Values estimated by a neural network for possibly hypothetical materials:

compound  theory  VBO (film − the substrate) [eV]
tetragonal Sr₂TiO₄(001)/hexagonal MgTe(10-10)  ML-r2SCAN+rVV10 with HSE06 band edges  -1.84
monoclinic AlNbO₄(001)/cubic NaCl(100)  ML-r2SCAN+rVV10 with HSE06 band edges  -0.46